Machine-learning estimates, not calculations

Formula & Space group & System & Functional & Result \\
\hline
wurtzite BeO & - & indium replacing a beryllium atom paired with a P_O substitution & estimated HSE06 & fixed-charge binding energy for In_Be(+1) + P_O(0) → In_Be–P_O(+1) 0.82 eV \\
romarchite (SnO) & - & As atom occupying a Sn site next to an Y_Sn substitution & surrogate HSE06 & binding energy for As_Sn(-1) + Y_Sn(+1) → As_Sn–Y_Sn(0) 0.56 eV \\
quartz (SiO2) & P3221 & C_Si-Y_Si complex & estimated HSE06 & pair binding energy at total charge 0 1.52 eV \\
bulk 2H-WSe2 & - & Mg on W's site next to N on Se's site & surrogate HSE06 & fixed-charge binding energy (q = -3) -0.44 eV \\
wurtzite GaN & P63mc & single Na atom replacing Ga and Mo on the Ga sublattice side by side & estimated HSE06 & pair binding energy for a Fermi level at the valence band's top 1.08 eV \\
hexagonal La2O3 & - & nearest-neighbor pair of an extra, interstitial K atom and a Mg atom occupying a La site & surrogate HSE06 & reaction energy gain for Mg_La(-1) + K_i(+1) → Mg_La–K_i(0) 0.66 eV \\
monoclinic ZrO2 & - & Zn_Zr substitution beside substitutional Sr on the Zr sublattice & ML-HSE06 & binding energy when E_F lies at mid-gap -0.39 eV \\
tetragonal SrTiO3 & - & Ga_Sr-Si_O complex & surrogate HSE06 & complex binding energy, Ga_Sr(+1) + Si_O(-1) → Ga_Sr–Si_O(0) 1.24 eV \\
crystalline InGaZnO4, with Ga and Zn ordered in rows & - & complex of aluminum in place of one zinc atom and a Mn_Ga substitution & estimated HSE06 & binding energy at E_F = mid-gap 0.08 eV \\
zinc-blende InP & - & nearest-neighbour pair of the Ti_In substitutional defect and the In interstitial & surrogate HSE06 & binding energy in the neutral charge state 0.65 eV \\
Si2N2O & Cmc21 & Ga on O's site next to Zn on Si's site & surrogate HSE06 & binding energy of the -2 complex 0.55 eV \\
cubic BN & - & single Se atom replacing N directly beside the Mg-on-B substitution & ML-predicted HSE06 & binding energy (positive if they attract) (Fermi level at the conduction band's bottom) 0.69 eV \\
cubic ZnS & - & N on the S site next to a Li interstitial & ML-HSE06 & binding energy (positive if they attract) (between neutral defects) 3.97 eV \\
alpha-Al2O3 & R-3c & complex of Te on the O site and a V_O vacancy & surrogate HSE06 & energy lowering upon pairing, Te_O(0) + v_O(0) → Te_O–v_O(0) 1.11 eV \\
zinc-blende ZnSe & F-43m & extra, interstitial Fe atom paired with interstitial O & surrogate HSE06 & binding energy with pair and constituents neutral 0.33 eV \\
zinc-blende GaAs & - & niobium in place of one gallium atom next to a potassium interstitial & ML-predicted HSE06 & stabilization energy of the pair in Nb_Ga(+1) + K_i(+1) → Nb_Ga–K_i(+2) -0.16 eV \\